# A fitted model's guesses

Crystal; Space group; System; Functional; Remark; Formation energy with Fermi level in mid gap [eV]
In3PO4; P63, No. 173; palladium replacing indium, at the chemical potential limit most favorable to the defect; ML-r²SCAN with HSE06 band edges; further charges may be stable; 1.1